Machine-learning estimates (not first-principles results)

At the ML-r2SCAN and r2SCAN+rVV10 level, PSF [P2_1/m] shows a static permittivity of 5.23.
According to ML-DD-RSH-CAM, V_O in Ir2O2S [Pnnm] (remark: further charges may be stable) has a transition level above valence band (+1/0) of 0.15 eV.
According to ML-r2SCAN with HSE06 band edges, an AuPb3/GaAs(100) Schottky junction (remark: this method failed a lab check) has an electron barrier of 0.85 eV.
According to an ML model of a dielectric-dependent hybrid+SOC, the junction between β-AlGa0.75In0.25O3 and β-Al1.5In0.25Ga0.25O3, pseudomorphic on β-AlGaO3(−201) (remark: this method failed a lab check) has a hole barrier from the first layer into the second of 0.14 eV.
According to ML-HSE06+SOC, In0.5Al0.5P/Si0.96875Sn0.03125 on Si0.875Ge0.125(001) (remark: this method failed a lab check) has an electron barrier from the first layer into the second of -0.25 eV.
At the ML-r2SCAN level, the (001) surface of KLiLaNbO5 [P4/nmm] shows an ionization potential of 4.43 eV.
At the ML-HSE06 level, melt-quenched amorphous Ge11Te89 (remark: a learned potential made the glass) shows a predicted gap without tail states of 1.17 eV.
According to ML-r2SCAN+rVV10, SrZnBiSb [I4/mmm] has a plasma frequency of 3.82 eV.
At the ML-r2SCAN+rVV10 level, BiPaTe4 [P2/m] shows a mean electron mass of 6.8 electron masses.
According to ML-HSE06+SOC, Hg0.5625Zn0.1875Cd0.25Te/Zn0.0625Mg0.9375Te on CdTe(001) (remark: this method failed a lab check) has an electron barrier from the first layer into the second of 1.54 eV.
According to ML-r2SCAN on a learned potential's paths, Cr migration by the interstitial mechanism in TaCr2 [P6222] (path: the easiest) has a migration barrier of 0.33 eV.
At the ML-r2SCAN+rVV10 level, CaPbTe2 [P4/nmm] shows a mean electron mass of 0.231 electron masses.
At the ML-r2SCAN level, the (001) surface of alpha-Ba2ZrF8 (from the bulk band edges) shows an ionization potential of 8.34 eV.
According to ML-r2SCAN, the (100) surface of Ca5Te6 [C2/m] has a surface energy of 0.36 J/m².
According to ML-r2SCAN+rVV10, melt-quenched amorphous Si0.81K0.19O1.715 (remark: a learned potential made the glass) has a Young's modulus of 48.8 GPa.
According to ML-r2SCAN, a stack with a mixed oxide of lutetium (75%) and yttrium (25%) between amorphous SiO2 and amorphous HfO2 (remark: a learned potential made the glass; this method failed a lab check; the HfO2 is largely crystalline) has a threshold shift of -0.270 V.
According to ML-r2SCAN+rVV10 with HSE06 band edges, monolayer BiOCl on TiN(110) (remark: this method failed a lab check) has an electron barrier of -0.41 eV.
At the ML model of a dielectric-dependent hybrid+SOC level, the junction between LaSc0.25Al0.75O3 and PbTiO3, pseudomorphic on KTaO3(001) (remark: this method failed a lab check) shows a hole barrier from the first layer into the second of -1.12 eV.
At the ML-r2SCAN+rVV10 level, the cubic BaZrO3(110)/hexagonal Be(0001) interface (remark: this method failed a lab check) shows a work of separation of 1.55 J/m².
At the ML-r2SCAN+rVV10 level, melt-quenched amorphous Ti0.48Pb0.28Al0.24O1.6 (remark: a learned potential made the glass) shows a formation energy of -2.87 eV/atom.
According to ML-DD-RSH-CAM, Sb_Si in CdSiAsP [Cc] (remark: further charges may be stable) has a transition level above valence band (+1/0) of 1.47 eV.
At the ML-r2SCAN level, a Be3Mo gate electrode on HfO2 (remark: a learned potential made the glass; this method failed a lab check) shows an effective work function of 3.66 eV.
According to ML-r2SCAN, Li2MgSc4Ge2Si6O24 [P-1] has a shear modulus of 63 GPa.
According to ML-HSE06+SOC, In0.0625Ga0.9375As0.125Sb0.875/In0.375Al0.625As on InSb(001) (remark: this method failed a lab check) has an electron barrier from the first layer into the second of 0.08 eV.
According to ML-r2SCAN+D3, melt-quenched amorphous Bi4Se70Si26 (remark: a learned potential made the glass) has a formation energy of -0.34 eV/atom.
At the ML-r2SCAN+rVV10 level, C4H4CuIN2S [P-1] shows an energy of formation of -0.02 eV per atom.
At the ML-r2SCAN level, O solute in hcp Co at 600 K shows a free energy of segregation to grain boundaries of -0.89 eV.
At the ML-r2SCAN level, the (0001) surface of Cu3Ir12PtRh12 [P6/mmm] shows a surface energy of 1.78 J/m².
At the ML model of a learned potential level, amorphous As25Si14S61 shows a density of 2.38 g/cm³.
According to ML-r2SCAN, the (111) surface of NiPt5BAl [P4/mmm] has a work function of 5.13 eV.
At the ML-r2SCAN level, a LuPd gate electrode on Al2O3 (remark: a learned potential made the glass) shows a unrelaxed work of separation of 2.64 J/m².
At the ML-r2SCAN level, Nb2PtAu [Cmmm] shows a bulk modulus of 217 GPa.